Surrogate-model predictions

tetragonal Sr4P2O (101)/cubic NaBr (100) interface
functional: ML-estimated r2SCAN+rVV10
work per unit area to separate the interface into two free surfaces: 0.45 J m⁻²

cubic CuCl (100)/B1 KF (100) interface
functional: ML-estimated r2SCAN+rVV10
work per unit area to separate the interface into two free surfaces: 0.37 J m⁻²

tetragonal Zr5Te4 (100)/tetragonal Si3Ge (112) [diamond structure (110)] interface
functional: ML-estimated r2SCAN+rVV10
remark: this method failed a lab check: work of separation
work per unit area to separate the interface into two free surfaces: 1.44 J m⁻²

A15 Nb3Te (111)/cubic Nb3Pt (111) interface
functional: ML-estimated r2SCAN+rVV10
work per unit area to separate the interface into two free surfaces: 4.97 J m⁻²

Im-3m V(111) on Pm-3m RuAl(111)
functional: ML-estimated r2SCAN+rVV10
work per unit area to separate the interface into two free surfaces: 8.02 J m⁻²

tetragonal TiGa3 (112)/corundum-type Cr2O3 (01-12) interface
functional: ML-estimated r2SCAN+rVV10
remark: this method failed a lab check: work of separation
work per unit area to separate the interface into two free surfaces: 2.12 J m⁻²

orthorhombic Sr2Nb2O7 (010)/cubic Mg2Si (110) interface
functional: ML-estimated r2SCAN+rVV10
work per unit area to separate the interface into two free surfaces: 0.72 J m⁻²

R-3m HgIn(10-14) on Fm-3m NdN(100)
functional: ML-estimated r2SCAN+rVV10
remark: this method failed a lab check: work of separation
work per unit area to separate the interface into two free surfaces: 1.04 J m⁻²

tetragonal HfH2 (112)/hexagonal Be (10-10) interface
functional: ML-estimated r2SCAN+rVV10
work per unit area to separate the interface into two free surfaces: 2.7 J m⁻²

body-centered cubic Na (100)/orthorhombic CaAg (010) interface
functional: ML-estimated r2SCAN+rVV10
work per unit area to separate the interface into two free surfaces: 0.61 J m⁻²

orthorhombic CaTi2O4 (010)/α-V3S (101) interface
functional: ML-estimated r2SCAN+rVV10
work per unit area to separate the interface into two free surfaces: 2.55 J m⁻²

P6/mmm YSi2(10-11) on P-31m SrSb2O6(10-12)
functional: ML-estimated r2SCAN+rVV10
remark: this method failed a lab check: work of separation
work per unit area to separate the interface into two free surfaces: 1.52 J m⁻²

Cmcm CaAg(001) on P-3m1 Ge2Sb2Te5(0001)
functional: ML-estimated r2SCAN+rVV10
remark: this method failed a lab check: work of separation
work per unit area to separate the interface into two free surfaces: 1.45 J m⁻²

oP10-CrB4 (101)/orthorhombic Cr3C2 (100) interface
functional: ML-estimated r2SCAN+rVV10
work per unit area to separate the interface into two free surfaces: 4.49 J m⁻²

tetragonal Sn (101)/full-Heusler Co2FeGa (111) interface
functional: ML-estimated r2SCAN+rVV10
work per unit area to separate the interface into two free surfaces: 3.2 J m⁻²

hexagonal La (0001)/cubic MgPd (110) interface
functional: ML-estimated r2SCAN+rVV10
work per unit area to separate the interface into two free surfaces: 2.19 J m⁻²